Rough figures, taken from calculations and perturbed at random

1. wurtzite GaN, nearest-neighbor pair of an indium atom occupying a gallium site and carbon on the nitrogen site: approximate HSE06 (remark: C_N–In_Ga(+5) may not be converged; the host may rearrange around C_N(+3)) binding energy (attraction positive) for C_N(+3) + In_Ga(0) + 2 h⁺ → C_N–In_Ga(+5) 1.88 eV
2. c-BN, Be-on-B substitution directly beside one Mg atom in place of a host B atom: approximate HSE06 complex binding energy for total charge -1 0.19 eV
3. 3C-SiC, V_Si-H_i pair: approximate HSE06 (remark: v_Si–H_i can rearrange into a lower defect; v_Si can rearrange into a lower defect) stabilization energy of the pair in v_Si(-1) + H_i(+1) → v_Si–H_i(0) 3.88 eV
4. θ-Al2O3, Hf occupying one Al site in the first coordination shell of the Hf-on-Al substitution: approximate HSE06 defect-pair binding energy for Hf_Al(0) + Hf_Al(0) → Hf_Al–Hf_Al(0) 1.23 eV
5. beta-Si3N4, single N vacancy directly beside substitutional Ti on the Si site: approximate HSE06 pair binding energy at total charge -3 1.52 eV
6. InGaZnO4 [P2/m], vacancy left by a missing Zn atom as a nearest neighbour of interstitial H, an ordered alloy: approximate HSE06 (remark: the host may rearrange around v_Zn(0)) neutral-state association energy 3.7 eV
7. HfZrO4 [Pc], F_O-V_Hf pair, an ordered alloy: approximate HSE06 (remark: the host may rearrange around F_O–v_Hf(0); F_O–v_Hf can rearrange into a lower defect; v_Hf(0) can rearrange into a lower defect; the host may rearrange around v_Hf(0); v_Hf can rearrange into a lower defect) E_B (neutral) 4.63 eV
8. zinc-blende GaAs, nearest-neighbor pair of substitutional Ga on the As sublattice and Ga replacing an As atom: approximate HSE06 binding energy associated with Ga_As(-1) + Ga_As(-1) → Ga_As–Ga_As(-2) 0.76 eV
9. monoclinic ZrO2, complex of La on the Zr site and a Nb_Zr substitution: approximate HSE06 stabilization energy of the pair in La_Zr(-1) + Nb_Zr(+1) → La_Zr–Nb_Zr(0) 0.47 eV
10. diamond cubic Si [Fd-3m], nearest-neighbor pair of a Si interstitial and S replacing a Si atom: approximate HSE06 (remark: S_Si–Si_i(0) has rearranged away from the named sites) reaction energy gain for S_Si(0) + Si_i(0) → S_Si–Si_i(0) 3.92 eV
11. rock-salt MgO, first-neighbour pair formed by Sc occupying one Mg site and the Ti_Mg substitutional defect: approximate HSE06 binding energy (positive if they attract) (Sc_Mg(+1) + Ti_Mg(+2) → Sc_Mg–Ti_Mg(+3)) -0.8 eV
12. HfO2 [Pca21], Al_Hf-Sr_Hf complex: approximate HSE06 (remark: the host may rearrange around Al_Hf–Sr_Hf(-1)) binding energy (positive if they attract) (Al_Hf(-1) + Sr_Hf(0) → Al_Hf–Sr_Hf(-1)) 1.41 eV